{"compound": "MgCdCo2B2Se8", "space_group": "Cm", "method": "ML-DFT (r2SCAN)", "remark": "without LO-TO splitting", "maximum zone-center phonon frequency (no LO-TO splitting) [cm^-1]": 696}
{"compound": "CrVO2(OH)2", "space_group": "P21/c", "method": "ML-DFT (r2SCAN)", "remark": "without LO-TO splitting", "maximum zone-center phonon frequency (no LO-TO splitting) [cm^-1]": 2806}
{"compound": "La14GaNi32Ge3", "space_group": "P-3, #147", "method": "ML-DFT (r2SCAN)", "remark": "without LO-TO splitting", "maximum zone-center phonon frequency (no LO-TO splitting) [cm^-1]": 277}
{"compound": "Cu3Zn2O5", "space_group": "P1, #1", "method": "ML-DFT (r2SCAN)", "remark": "without LO-TO splitting", "maximum zone-center phonon frequency (no LO-TO splitting) [cm^-1]": 594}
{"compound": "P2Te3", "space_group": "Pnma, #62", "method": "ML-r²SCAN+rVV10", "remark": "without LO-TO splitting", "maximum zone-center phonon frequency (no LO-TO splitting) [cm^-1]": 333}
{"compound": "SrPa2O6", "space_group": "P-31m, #162", "method": "ML-DFT (r2SCAN)", "remark": "without LO-TO splitting", "maximum zone-center phonon frequency (no LO-TO splitting) [cm^-1]": 647}
{"compound": "SrMn5Co3Si3O15", "space_group": "C2, #5", "method": "ML-r²SCAN+U+rVV10", "remark": "without LO-TO splitting", "maximum zone-center phonon frequency (no LO-TO splitting) [cm^-1]": 950}
{"compound": "C21H15FO2", "space_group": "P21, #4", "method": "ML-DFT (r2SCAN)", "remark": "without LO-TO splitting", "maximum zone-center phonon frequency (no LO-TO splitting) [cm^-1]": 3139}
{"compound": "MnPt6Sb", "space_group": "P-1", "method": "ML-DFT (r2SCAN)", "remark": "without LO-TO splitting", "maximum zone-center phonon frequency (no LO-TO splitting) [cm^-1]": 205}
{"compound": "RaZrSiO5", "space_group": "C2/c, #15", "method": "ML-DFT (r2SCAN)", "remark": "without LO-TO splitting", "maximum zone-center phonon frequency (no LO-TO splitting) [cm^-1]": 959}
{"compound": "Zn4B6O13", "space_group": "I-43m, #217", "method": "ML-DFT (r2SCAN)", "remark": "without LO-TO splitting", "maximum zone-center phonon frequency (no LO-TO splitting) [cm^-1]": 1070}
{"compound": "RbSm2Ag3S5", "space_group": "Cmcm, #63", "method": "ML-r²SCAN+rVV10", "remark": "without LO-TO splitting", "maximum zone-center phonon frequency (no LO-TO splitting) [cm^-1]": 316}
{"compound": "GdBi2O4At", "space_group": "P4/mmm, #123", "method": "ML-DFT (r2SCAN)", "remark": "without LO-TO splitting", "maximum zone-center phonon frequency (no LO-TO splitting) [cm^-1]": 508}
{"compound": "InAs3O6", "space_group": "P21, #4", "method": "ML-DFT (r2SCAN)", "remark": "without LO-TO splitting", "maximum zone-center phonon frequency (no LO-TO splitting) [cm^-1]": 855}
{"compound": "CdSnF6", "space_group": "Pn-3, #201", "method": "ML-DFT (r2SCAN)", "remark": "without LO-TO splitting", "maximum zone-center phonon frequency (no LO-TO splitting) [cm^-1]": 624}
{"compound": "BiTi2SbO8", "space_group": "Cmmm, #65", "method": "ML-DFT (r2SCAN)", "remark": "without LO-TO splitting", "maximum zone-center phonon frequency (no LO-TO splitting) [cm^-1]": 775}
{"compound": "InGa2CrSe6", "space_group": "R32, #155", "method": "ML-DFT (r2SCAN)", "remark": "without LO-TO splitting", "maximum zone-center phonon frequency (no LO-TO splitting) [cm^-1]": 279}
{"compound": "FeInO3", "space_group": "R32, #155", "method": "ML-DFT (r2SCAN)", "remark": "without LO-TO splitting", "maximum zone-center phonon frequency (no LO-TO splitting) [cm^-1]": 639}
{"compound": "TlInS3", "space_group": "R-3c, #167", "method": "ML-DFT (r2SCAN)", "remark": "without LO-TO splitting", "maximum zone-center phonon frequency (no LO-TO splitting) [cm^-1]": 322}
{"compound": "Sc2HfGe2", "space_group": "P4/mbm, #127", "method": "ML-DFT (r2SCAN)", "remark": "without LO-TO splitting", "maximum zone-center phonon frequency (no LO-TO splitting) [cm^-1]": 270}
{"compound": "Mg6MnO8", "space_group": "Fm-3m, #225", "method": "ML-PBEsol+U", "remark": "without LO-TO splitting", "maximum zone-center phonon frequency (no LO-TO splitting) [cm^-1]": 613}
{"compound": "Ag2GePd4Se", "space_group": "P-62m, #189", "method": "ML-DFT (r2SCAN)", "remark": "without LO-TO splitting", "maximum zone-center phonon frequency (no LO-TO splitting) [cm^-1]": 229}
{"compound": "Cu2Te12PtOF6", "space_group": "P-1, #2", "method": "ML-r²SCAN+rVV10", "remark": "without LO-TO splitting", "maximum zone-center phonon frequency (no LO-TO splitting) [cm^-1]": 553}
{"compound": "CsPaOSe2", "space_group": "P21/m", "method": "ML-r²SCAN+rVV10", "remark": "without LO-TO splitting", "maximum zone-center phonon frequency (no LO-TO splitting) [cm^-1]": 705}